Estimated by a model fitted to DFT

Task: estimate the ML-HSE06 result for the Cu_Si-P_N pair in Si2N2O (space group Cmc21).
Answer: pair binding energy (Cu_Si(-1) + P_N(0) → Cu_Si–P_N(-1)) 2.31 eV

Q: What does ML-predicted HSE06 give for Ge on C's site next to interstitial Cr in diamond?
A: The binding energy in the neutral charge state is 0.86 eV.

Q: What does surrogate HSE06 give for Sn on Ga's site next to interstitial As in zinc-blende GaAs?
A: The binding energy (positive if they attract) (Sn_Ga(+1) + As_i(-1) → Sn_Ga–As_i(0)) is 0.51 eV.

Q: What does ML-predicted HSE06 give for a complex of C at an O site and Lu on the Si site in α-quartz SiO2?
A: The binding energy, neutral complex from neutral partners is 2.65 eV.

Task: estimate the ML-estimated HSE06 result for the Ca_W-Se_S complex in 2H-WS2 (space group P63/mmc).
Answer: binding energy for E_F pinned at mid-gap -0.07 eV

Q: What does surrogate HSE06 give for a nearest-neighbor pair of a Mn atom occupying a Mo site and Mg on the Mo site in bulk 2H-MoS2?
A: The charge-neutral pair binding energy is 0.85 eV.

Q: What does ML-predicted HSE06 give for a nearest-neighbor pair of I on the O site and substitutional I on the O sublattice in baddeleyite-type HfO2?
A: The pair binding energy (I_O(+3) + I_O(+3) → I_O–I_O(+6)) is -0.65 eV.

Q: What does ML-estimated HSE06 give for a complex of substitutional selenium on the oxygen sublattice and interstitial lithium in beta-Ga2O3 (space group C2/m)?
A: The complex binding energy with E_F at mid-gap is 0.07 eV.

Task: estimate the surrogate HSE06 result for the nearest-neighbour configuration of the Cu interstitial and Te on the Si sublattice in silicon.
Answer: binding energy (positive if they attract) (Te_Si(+1) + Cu_i(+1) → Te_Si–Cu_i(+2)) -0.11 eV

Task: estimate the ML-HSE06 result for Sc replacing a Ge atom beside Lu replacing a Ge atom in rutile GeO2.
Answer: binding energy of the pair in charge state +1 0.97 eV

Q: What does ML-estimated HSE06 give for Pt on C's site next to Sn on C's site in 4H-SiC?
A: The binding energy (positive if they attract) (Fermi level at the valence band's top) is -0.29 eV.

Q: What does ML-estimated HSE06 give for substitutional C on the O site and Te occupying one O site on neighbouring sites in monoclinic ZrO2?
A: The binding energy (Fermi level at the conduction band's bottom) is 0.3 eV.